Sn on GaN(0001); ML-r²SCAN with HSE06 band edges (remark: this method failed a lab check); p-type Schottky barrier height: 2.35 eV
V3Pd on diamond(001); ML-r²SCAN with HSE06 band edges (remark: this method failed a lab check); p-type Schottky barrier height: 1.54 eV
YH2 on SiGe(110); ML-r²SCAN with HSE06 band edges (remark: this method failed a lab check); p-type Schottky barrier height: 0.49 eV
PtPb4 on GaAs(001); ML-r²SCAN with HSE06 band edges (remark: this method failed a lab check); p-type Schottky barrier height: 0.49 eV
K deposited on GaN(0001); ML-r²SCAN with HSE06 band edges (remark: this method failed a lab check); p-type Schottky barrier height: 3.15 eV
YCu$_5$ deposited on SiGe(110); ML-r²SCAN with HSE06 band edges (remark: this method failed a lab check); p-type Schottky barrier height: 0.46 eV
RuO$_2$ deposited on Si(110), with Sr segregation; ML-r²SCAN with HSE06 band edges (remark: this method failed a lab check); p-type Schottky barrier height: 0.70 eV
Au3In on AlGaSb2(110); ML-r²SCAN with HSE06 band edges (remark: this method failed a lab check); p-type Schottky barrier height: 0.27 eV
PtPb$_4$ deposited on Si(001), with Ge segregation; ML-r²SCAN with HSE06 band edges (remark: this method failed a lab check); p-type Schottky barrier height: 0.54 eV
Ti$_2$Ga deposited on InGaP$_2$(001); ML-r²SCAN with HSE06 band edges (remark: this method failed a lab check); p-type Schottky barrier height: 1.00 eV
ZrOs deposited on CdZnTe$_2$(001); ML-r²SCAN with HSE06 band edges (remark: this method failed a lab check); p-type Schottky barrier height: 0.85 eV
AuCu$_3$ deposited on diamond(111); ML-r²SCAN with HSE06 band edges (remark: this method failed a lab check); p-type Schottky barrier height: 1.12 eV
ZrRu$_2$ deposited on c-BN(001); ML-r²SCAN with HSE06 band edges (remark: this method failed a lab check); p-type Schottky barrier height: 2.32 eV
MoN on GaN(000-1); ML-r²SCAN with HSE06 band edges (remark: this method failed a lab check); p-type Schottky barrier height: 1.82 eV
TiRe deposited on GaN(000$\bar{1}$); ML-r²SCAN with HSE06 band edges (remark: this method failed a lab check); p-type Schottky barrier height: 2.41 eV
MgIr$_2$ deposited on SiGe(110); ML-r²SCAN with HSE06 band edges (remark: this method failed a lab check); p-type Schottky barrier height: 0.29 eV
RhIn on CdSe(0001); ML-r²SCAN with HSE06 band edges (remark: this method failed a lab check); p-type Schottky barrier height: 1.50 eV
TaNi3 on BP(110); ML-r²SCAN with HSE06 band edges (remark: this method failed a lab check); p-type Schottky barrier height: 0.63 eV
Pt$_3$In deposited on In$_2$AsP(110); ML-r²SCAN with HSE06 band edges (remark: this method failed a lab check); p-type Schottky barrier height: 0.71 eV
BaSi deposited on AlGaN$_2$(10$\bar{1}$0); ML-r²SCAN with HSE06 band edges (remark: this method failed a lab check); p-type Schottky barrier height: 2.61 eV
Er$_2$Pt deposited on AlGaN$_2$(0001); ML-r²SCAN with HSE06 band edges (remark: this method failed a lab check; 4f levels left out); p-type Schottky barrier height: 2.88 eV
Ho deposited on GaN(0001); ML-r²SCAN with HSE06 band edges (remark: this method failed a lab check; 4f levels left out); p-type Schottky barrier height: 2.24 eV
Mo3Si on AlN(0001); ML-r²SCAN with HSE06 band edges (remark: this method failed a lab check); p-type Schottky barrier height: 3.09 eV
Rh$_2$Si deposited on AlN(10$\bar{1}$0); ML-r²SCAN with HSE06 band edges (remark: this method failed a lab check); p-type Schottky barrier height: 2.80 eV